Estimated by a model fitted to DFT

compound	functional	work of separation [J/m²]
β-PbF2(110)/β-ThCl4(101) interface	ML-estimated r²SCAN+rVV10	0.57
rhombohedral HgIn(10-14)/fcc Cu(110) interface	ML-estimated r²SCAN+rVV10	2.17